ML-r2SCAN meta-GGA gives BaO2Sn [P21/c] a me* of 0.7 mₑ.
ML-r2SCAN+U predicts that LaO3Ti [C2/c] has a me* of 2.0 mₑ.